Learned estimates of DFT results:

crystal, symmetry, theory, bulk resistivity at room temperature [micro-ohm cm]
Au1 P2 Sm1, "Cmcm, #63", ML-DFT (r2SCAN), 32
Pd4 Sr1 Y1, "P21/c, #14", ML-PBEsol with spin–orbit coupling, 22
Ga1 Nb3 Pt2, "Fd-3m, #227", ML-DFT (r2SCAN), 201
Ac5Mg10Mn10Si3Ni4, R-3m, ML-DFT-PBEsol, 144
Os1 Tb1 Te1 Tm1, "P4/nmm, #129", ML-DFT (r2SCAN), 41
As3 Ga3 Th10, "P-62m, #189", ML-DFT-PBEsol, 75
Dy1 Ho2 Rh3, "I4/mmm, #139", ML-DFT (r2SCAN), 8
C4 Hf1 Nb3, "C2/m, #12", ML-DFT-PBEsol, 22
Ge2 Pd1 Si1, "P63/mmc, #194", ML-DFT-PBEsol, 22
Cr5 Pd14 Rh21, "C2, #5", ML-DFT-PBEsol, 45
Au1 Ca1, "P63/mmc, #194", ML-DFT (r2SCAN), 16
S4 Y3, "C2/m, #12", ML-DFT (r2SCAN), 42
Hf4 N12 Ti2 Zr3, "Pm-3n, #223", ML-DFT (r2SCAN), 64
Pd1 Sb2 Sm1, "P4/nmm, #129", ML-DFT (r2SCAN), 54
Mn3Ge4S, R-3m, ML-DFT (r2SCAN), 69
As2 Ca6 N1 O1, "P4/mmm, #123", ML-DFT-PBEsol, 35
LuCuAl4, I4/mmm, ML-DFT (r2SCAN), 11
Cu4 Mg2 Ni3 Sn3, "P63/mmc, #194", ML-DFT (r2SCAN), 12
Ag5 Ga1 Pd4 Y1, "P21/m, #11", ML-PBEsol with spin–orbit coupling, 12
Co3 Mg10 S1 Sn4, "P-3m1, #164", ML-PBEsol with spin–orbit coupling, 57
TiCu2In, Fm-3m, ML-DFT (r2SCAN), 17
As1 Pd5 Sn1, "P4/mmm, #123", ML-DFT (r2SCAN), 21
Al2 In1 Mn1, "I4/mmm, #139", ML-DFT (r2SCAN), 31
LuHf5Sb4, Amm2, ML-DFT (r2SCAN), 61